Machine-learning estimates for materials that may not exist (not calculations):

When Nb2O5 (Pmmn) is calculated with ML-HSE06, the ion-clamped dielectric constant is 4.48.
When Y4Mg2InSn (P3m1) is calculated with ML-r2SCAN, the bulk modulus B is 54 GPa.